Surrogate-model predictions for materials that may not exist (not first-principles results):

ML-r2SCAN meta-GGA run on NaSbF6 (space group R-3, No. 148) finished: effective mass of electrons in the (001) plane = 0.87 m_e
ML-r2SCAN meta-GGA run on Fr2AgCuF6 (space group I4/mmm) finished: effective mass of electrons in the (001) plane = 2.68 m_e
ML-r2SCAN+rVV10 run on KRbCuAuCl6 (space group I4/mmm, No. 139) finished: effective mass of electrons in the (001) plane = 0.204 m_e
ML-r2SCAN+rVV10 run on K3RbMgCl6 (space group R-3c, No. 167) finished: effective mass of electrons in the (001) plane = 0.46 m_e